Approximate values from a learned model (not simulated directly).

Task: estimate the ML model of the study of adsorption in HSE06+D4 (starting from r²SCAN's structures) result for the (001) surface of Ba2Al2Hf2O9 (space group Pbcn).
Answer: adsorption energy of F by HSE06+D4 0.69 eV

Task: estimate the ML-RPBE result for ordered Sr1.5Ca0.5Ga(123) (space group Immm, no. 71).
Answer: adsorption energy of H by RPBE -0.57 eV